ML-r2SCAN predicts that trigonal AgTaWO₆ (P3̄1c) (at T = 300 K) has an isotopically pure lattice thermal conductivity of 1.7 W/(m K).

ML-r2SCAN+rVV10 predicts that orthorhombic Zn₂SP (Pca2₁) (temperature: 300) has a mean lattice thermal conductivity with one isotope of each element at 300 K by the Boltzmann equation in r2SCAN of 3 W/(m K).

ML-r2SCAN predicts that triclinic Ba₃MgTa₃NbCu₂O₁₆ (P1̄) (at T = 300 K) has an isotopically pure lattice thermal conductivity of 2.7 W/(m K).

ML-r2SCAN+rVV10 gives rhombohedral RbDySe₂ (R3̄m) (at T = 300 K) an isotopically pure lattice thermal conductivity of 4 W/(m K).

ML-r2SCAN gives cubic CrSiS (P2₁3) (at T = 300 K) an isotopically pure lattice thermal conductivity of 21 W/(m K).

ML-r2SCAN gives tetragonal LaMgTaO₅ (P4/nmm) (at T = 300 K) an isotopically pure lattice thermal conductivity of 5 W/(m K).

ML-r2SCAN+rVV10 gives TlCu3In6ZnTe13 (R3) (temperature: 300) a mean lattice thermal conductivity with one isotope of each element at 300 K by the Boltzmann equation in r2SCAN of 1.1 W/(m K).

ML-r2SCAN predicts that AcYO3 (Pbcm) (at 300 K) has an isotopically pure lattice thermal conductivity of 2.6 W/(m K).